ML-r²SCAN gives triclinic Cs3Fe6H52Li3Mg13 (P-1, #2) a mean electron mass of 3.4 m_e.
ML-r²SCAN predicts that rhombohedral AlBa2NbS6 (R-3m, #166) has a mean electron mass of 0.40 m_e.
ML-r2SCAN+U gives orthorhombic CoF2O3W (Cmcm, #63) a mean electron mass of 2.61 m_e.
ML-r²SCAN gives tetragonal CaLiS3Y (I-42m, #121) a mean electron mass of 0.52 m_e.
ML-r²SCAN gives Li2BiSbS4 (Imma) a mean electron mass of 0.31 m_e.
ML-r2SCAN+rVV10 predicts that triclinic BrC10K9O2 (P-1, #2) has a mean electron mass of 1.25 m_e.
ML-r²SCAN gives monoclinic CuF6Na2 (P21/c, #14) a mean electron mass of 19.0 m_e.
ML-r2SCAN+rVV10 gives tetragonal Cd4HgSe4Te2Zn (I-4m2, #119) a mean electron mass of 0.081 m_e.
ML-r2SCAN+U gives triclinic CaCd2Mg21O24 (P-1, #2) a mean electron mass of 0.37 m_e.
ML-r2SCAN+rVV10 predicts that C22H28N4O6 (P-1) has a mean electron mass of 6.6 m_e.
ML-r²SCAN gives monoclinic AgO8S2Zn (C2/m, #12) a mean electron mass of 3.8 m_e.
ML-r2SCAN+rVV10 gives rhombohedral H24N3Se15Ti (R3, #146) a mean electron mass of 7.7 m_e.
ML-r2SCAN+U gives monoclinic F6LaLi3 (P21/m, #11) a mean electron mass of 24.5 m_e.
ML-r²SCAN predicts that orthorhombic BNaO8Si3 (F222, #22) has a mean electron mass of 0.53 m_e.
ML-r2SCAN+U predicts that tetragonal CoF5Mo (P-4c2, #116) has a mean electron mass of 11.2 m_e.
ML-r²SCAN predicts that monoclinic AgAl3Ca6Na2Se8Te4 (C2/c, #15) has a mean electron mass of 0.60 m_e.